CuIn₃P₂O₂ (space group P4̄m2), calculated at 300 K
functional: ML-DFT (r2SCAN)
κ-weighted median phonon speed: 2.09 km s⁻¹

AgAl3P2Se2 (space group P-4m2), at 300 K
functional: ML-DFT (r2SCAN)
κ-weighted median phonon speed: 2.14 km s⁻¹

InGeAsP (space group I2₁2₁2₁), calculated at 300 K
functional: ML-DFT (r2SCAN)
κ-weighted median phonon speed: 2.23 km s⁻¹

SrSnV2O8 (space group C2/m), at 300 K
functional: ML-DFT (r2SCAN)
κ-weighted median phonon speed: 2.44 km s⁻¹

ordered CaTe₀.₇₅S₀.₂₅ (space group C222₁), calculated at 300 K
functional: ML-DFT (r2SCAN)
κ-weighted median phonon speed: 1.97 km s⁻¹

CoCu₃Si₄B₈O₂₄ (space group Cc), calculated at 300 K
functional: ML-r2SCAN+U
κ-weighted median phonon speed: 3.50 km s⁻¹

YSbS₄ (space group P1̄), calculated at 300 K
functional: ML-r2SCAN+rVV10
κ-weighted median phonon speed: 2.11 km s⁻¹

SrCdIn₄O₈ (space group R3m), calculated at 300 K
functional: ML-DFT (r2SCAN)
κ-weighted median phonon speed: 2.47 km s⁻¹